Surrogate-model predictions

We ran ML-predicted r2SCAN+rVV10 on the rhombohedral LaAlO₃(01-12)/MoO₃(100) interface and found that its work per unit area to separate the interface into two free surfaces is 0.52 J m-2.